Surrogate-model predictions for possibly hypothetical materials

[an ML model of a dielectric-dependent hybrid+SOC] BaxCa1−xTiO3 (x = 0.5)/NaSbO3 interface on SrTiO3(001) (remark: this method failed a lab check): valence band offset (Ba0.5Ca0.5TiO3 relative to NaSbO3) = 1.05 eV
[an ML model of a dielectric-dependent hybrid+SOC] PbHfO3/KNbO3 interface on SrTiO3(001) (remark: this method failed a lab check): valence band offset (PbHfO3 relative to KNbO3) = 0.93 eV
[an ML model of a dielectric-dependent hybrid+SOC] SrZrxSn1−xO3 (x = 0.25)/KTaxSb1−xO3 (x = 0.5) interface on GdScO3(001) (remark: this method failed a lab check): valence band offset (SrZr0.25Sn0.75O3 relative to KTa0.5Sb0.5O3) = -0.06 eV
[an ML model of a dielectric-dependent hybrid+SOC] BaxPb1−xTiO3 (x = 0.5)/SrHfO3 interface on LSAT(001) (remark: this method failed a lab check): valence band offset (Ba0.5Pb0.5TiO3 relative to SrHfO3) = 1.48 eV
[an ML model of a dielectric-dependent hybrid+SOC] KTaxSb1−xO3 (x = 0.25)/CaSnO3 interface on SrTiO3(001) (remark: this method failed a lab check): valence band offset (KTa0.25Sb0.75O3 relative to CaSnO3) = 0.05 eV
[an ML model of a dielectric-dependent hybrid+SOC] LaScO3/PbZrO3 interface on LaScO3(001) (remark: this method failed a lab check): valence band offset (LaScO3 relative to PbZrO3) = -0.85 eV
[an ML model of a dielectric-dependent hybrid+SOC] KNbO3/LaGaxSc1−xO3 (x = 0.5) interface on KNbO3(001) (remark: this method failed a lab check): valence band offset (KNbO3 relative to LaGa0.5Sc0.5O3) = 0.12 eV
[an ML model of a dielectric-dependent hybrid+SOC] K0.5Na0.5Ta0.75Nb0.25O3/BaTiO3 interface on K0.5Ag0.5Ta0.75Sb0.25O3(001) (remark: this method failed a lab check): valence band offset (K0.5Na0.5Ta0.75Nb0.25O3 relative to BaTiO3) = -0.34 eV
[an ML model of a dielectric-dependent hybrid+SOC] BaZrO3/LaxY1−xScO3 (x = 0.5) interface on LaScO3(001) (remark: this method failed a lab check): valence band offset (BaZrO3 relative to La0.5Y0.5ScO3) = -0.41 eV
[an ML model of a dielectric-dependent hybrid+SOC] BaSnO3/LaScO3 interface on PbSnO3(001) (remark: this method failed a lab check): valence band offset (BaSnO3 relative to LaScO3) = -0.56 eV
[an ML model of a dielectric-dependent hybrid+SOC] PbZrxSn1−xO3 (x = 0.25)/YInO3 interface on SrTiO3(001) (remark: this method failed a lab check): valence band offset (PbZr0.25Sn0.75O3 relative to YInO3) = 0.47 eV
[an ML model of a dielectric-dependent hybrid+SOC] SrSn0.25Ti0.75O3/K0.5Na0.5TaO3 on LaAlO3(001) (remark: this method failed a lab check): valence band offset (SrSn0.25Ti0.75O3 relative to K0.5Na0.5TaO3) = 0.19 eV
[an ML model of a dielectric-dependent hybrid+SOC] SrxPb1−xSnO3 (x = 0.5)/YLuO3 interface on BiScO3(001) (remark: this method failed a lab check): valence band offset (Sr0.5Pb0.5SnO3 relative to YLuO3) = -0.05 eV
[an ML model of a dielectric-dependent hybrid+SOC] β-Al0.5In0.25Ga1.25O3/β-(AlxIn1−x)2O3 (x = 0.75) interface on β-Ga2O3(−201) (remark: this method failed a lab check): valence band offset (β-Al0.5In0.25Ga1.25O3 relative to β-Al1.5In0.5O3) = 0.20 eV
[an ML model of a dielectric-dependent hybrid+SOC] Ba0.5Sr0.5Hf0.25Ti0.75O3/BaxPb1−xHfO3 (x = 0.5) interface on Ca0.5Pb0.5SnO3(001) (remark: this method failed a lab check): valence band offset (Ba0.5Sr0.5Hf0.25Ti0.75O3 relative to Ba0.5Pb0.5HfO3) = -0.45 eV
[an ML model of a dielectric-dependent hybrid+SOC] Ca0.5Pb0.5Sn0.75Ti0.25O3/SrSnO3 on Ca0.5Pb0.5TiO3(001) (remark: this method failed a lab check): valence band offset (Ca0.5Pb0.5Sn0.75Ti0.25O3 relative to SrSnO3) = 1.77 eV